## NH$_4$AlAsO$_4$F (Cc)
ML-r²SCAN+rVV10 and r²SCAN results
α$_e$: 2.23

## Si$_3$B$_{10}$C (Cm)
ML-r²SCAN+rVV10 and r²SCAN results
α$_e$: 0.128